Rough figures, taken from calculations and perturbed at random.

For V(Ga)-mediated Mg(Ga) diffusion in zinc-blende GaAs (charge state -4) (remark: The guest and the vacancy have formal charges of one sign, so they may repel, and be kept together only by the definition; In r2SCAN a form with the empty site further from the guest, or the host further rearranged, lies up to 0.2 eV below the lowest compact form; The r2SCAN search in 216 sites also met a path whose top is at only about 1.8 eV), we find the approximate r2SCAN top of the highest hop in which the guest moves to be 0.8 eV.
What does approximate PBE0 give for the transition level above valence band (0/-2) of As(Si)–As(Si) in α-quartz SiO2 (remark: the host may rearrange around As_Si–As_Si(0); the host may rearrange around As_Si–As_Si(-2))? 5.75 eV.
According to approximate r2SCAN, the segregation energy (from the interior of Ge) for C substituting for Ge at the interface between GaAs and the Ge(001) substrate (0.78×10¹⁴ per cm²) equals about -0.3 eV.
With exchange and correlation described by approximate r2SCAN, the partition energy (inside Al0.5Ga0.5As less inside GaAs) for the Ge-for-Al or Ge-for-Ga substitution at the heterointerface of Al0.5Ga0.5As on (001)-oriented GaAs (1.56×10¹⁴ per cm²) is 0.00 eV.
Evaluating the migration barrier (in all three dimensions) for V(Ta)-mediated Ge(Ta) diffusion in rock-salt TaC (remark: The lowest form has the vacancy as far from the guest as the definition allows, so they may repel, and be kept together only by the definition) with approximate r2SCAN gives 4.48 eV.
With exchange and correlation described by approximate r2SCAN+rVV10 with HSE06 band edges, the conduction offset (film less substrate) for C2/c LuNbO4(010)/P6_3mc CdSe(11-20) is about 1.15 eV.
For Zn(Ga)–Si(In) in CuAu-type InGaAs2 (an ordered alloy), the binding energy (positive if they attract) (between neutral defects) at the approximate HSE06 level of theory is 0.6 eV.
With exchange and correlation described by approximate r2SCAN, the transition level above valence band (+1/0) for N(O)–Hf(Al) in sapphire (Al2O3) is 1.29 eV.
Checked the approximate r2SCAN with HSE06 band edges hole barrier for an Au5Sn/6H-SiC(000-1) Schottky contact (remark: this method failed its lab check) and got about 1.75 eV.
The approximate HSE06 data give the binding energy (positive if they attract) (between neutral defects) for Ta(Mo)–F(S) in 2H-MoS2 (P6_3/mmc) as about 1.6 eV.
The short answer is that the approximate HSE06 metastable transition level below conduction band (0/-1) for C on N's site next to Cd on Ga's site in wurtzite GaN (P63mc) is 2.3 eV.
If you need the segregation energy from the bulk for Sb_Ge at the a-Ti0.50(Si,Ge)0.50/Si0.5Ge0.5 contact (plane 5, site 3, 3 Ge + 1 Si neighbours, sample 9), approximate HSE06 + SOC gives about -0.13 eV.
